Output of a DFT surrogate for possibly hypothetical materials (not simulated directly):

VAg2RbSeS3 (P1, No. 1) by ML-G0W0 with spin-orbit coupling => predicted Eg 1.78 eV
ZrSr6O8 (Fm-3m, No. 225), Te at an interstitial site, optimal growth conditions for forming the defect by ML-r²SCAN with HSE06 band edges (remark: further charges may be stable) => defect formation energy E^f for a mid-gap Fermi level 2.97 eV
ZrTiAlGe2Rh (P-62m) by ML-r2SCAN => E_form -0.72 eV per atom
Ag2B3 (P-6m2, No. 187) by ML-r2SCAN => E_form 0.16 eV per atom
fcc Ga, dilute Mo solute by ML-r2SCAN => impurity solution energy relative to its pure element 0.18 eV
Pt(001) on Ti2N(110) (anti-rutile structure) by ML-r²SCAN+rVV10 (remark: this method failed a lab check) => work of separation W_sep 4.96 J m-2
Ge0.875Sn0.125/Si0.6875Ge0.3125 heterostructure, strained to Si0.3125Ge0.6875 (001) by ML-HSE06 + SOC (remark: this method failed a lab check) => band offset VBM(Ge0.875Sn0.125) − VBM(Si0.6875Ge0.3125) 0.80 eV
AlPtMg (I212121, No. 24) by ML-r2SCAN => plasma frequency ωp 4.60 eV
Ti2CCl2 contact to HfS2 monolayer by ML-r²SCAN+rVV10 => unrelaxed work of adhesion 0.24 J m-2
Mo6VTa5 (Immm, No. 71) by ML-r2SCAN => E_form -0.15 eV per atom
a-SiO2–Al2O3–Y2O3 (83.7 mol% SiO2, 11 mol% Al2O3, 5.2 mol% Y2O3) by ML-r2SCAN (remark: a learned potential made the glass) => formation energy per atom -3.02 eV per atom
Hg2CdZnSeS3 (P21), Hg on Zn's site by ML-DD-RSH-CAM (remark: further charges may be stable) => (0/+) charge transition level above the VBM 0.17 eV
In0.1875Al0.8125As0.4375Sb0.5625/AlAs0.0625Sb0.9375 on InAs(001) by ML-HSE06 + SOC (remark: this method failed a lab check) => band offset VBM(In0.1875Al0.8125As0.4375Sb0.5625) − VBM(AlAs0.0625Sb0.9375) -0.11 eV
Ga(010) on SnO2(110) (rutile structure) by ML-r²SCAN+rVV10 with HSE06 band edges => electron barrier height -0.38 eV
Ga2ZnSiN4(021) slab (Pmn21, No. 31), from the bulk band edges by ML-r2SCAN => ionisation energy 6.24 eV
B1 MgO(100)/rhombohedral AlF3(01-12) heterointerface by ML-r²SCAN+rVV10 with HSE06 band edges => band offset VBM(MgO) − VBM(AlF3) 6.11 eV
a-SrO–SiO2–BaO (41 mol% SrO, 40 mol% SiO2, 19 mol% BaO) by ML-r²SCAN+rVV10 (remark: a learned potential made the glass) => modulus of elasticity 57 GPa
ordered Sb1.5As0.5PdPt (P-6m2, No. 187) by ML-r2SCAN => E_form -0.36 eV per atom
AlSb/In0.375Ga0.625Sb heterostructure, strained to GaSb (001) by ML-HSE06 + SOC (remark: this method failed a lab check) => band offset VBM(AlSb) − VBM(In0.375Ga0.625Sb) -0.57 eV
Ag5LaSr2S6 (C2/m, No. 12), Li on the Sr site, optimal growth conditions for forming the defect by ML-r²SCAN with HSE06 band edges (remark: further charges may be stable) => defect formation energy E^f for a mid-gap Fermi level 0.16 eV
AlTiMg2H3O7 (P-1, No. 2), Mn on the Mg site, optimal growth conditions for forming the defect by ML-r²SCAN with HSE06 band edges (remark: further charges may be stable) => defect formation energy E^f for a mid-gap Fermi level 0.02 eV
Al3Ir4Li (I4/mmm, No. 139), neutral Al monovacancy, aluminum chemical potential at its upper limit by ML-r²SCAN+rVV10 => defect formation enthalpy ΔHf 4.68 eV
amorphous Ge12Se68Te13S7 by ML-r²SCAN with HSE06's shift (remark: a learned potential made the glass; this method failed a lab check) => predicted E_Tauc 1.35 eV
ordered AgAu2Ga1.5Al1.5O6 (C2/m, No. 12) by ML-HSE06 => predicted Eg 1.79 eV
Ra3ZnTaNbO9 (P3m1) by ML-r2SCAN => hole effective mass mh* 2.45 m_0
CdDy2SrTeS4 (P2/m, No. 10) by ML-r2SCAN => hole effective mass mh* 0.58 m_0
MoRh3/6H-SiC(000-1) interface by ML-r2SCAN => interface energy per unit area 0.37 J m-2
ordered Sn0.125Ge0.875Se (R3m, No. 160), Sn monovacancy by ML-HSE06 (remark: further charges may be stable) => (−/0) charge transition level above the VBM 0.00 eV
amorphous Fe52Zr48 oxide by ML-r²SCAN+rVV10 (remark: a learned potential made the glass) => modulus of elasticity 120 GPa
TlH23Se20O9F4 (P21, No. 4) by ML-r²SCAN+rVV10 => electron band mass 2.40 m_0
C12H12F3PO3Se (P1) by ML-r²SCAN+rVV10 => elastic shear modulus 4.84 GPa
β-Al1.5In0.5O3/β-Ga2O3 heterostructure, strained to β-Ga2O3 (010) by an ML model of a dielectric-dependent hybrid + SOC (remark: this method failed a lab check) => band offset CBM(β-Ga2O3) − CBM(β-Al1.5In0.5O3) -0.81 eV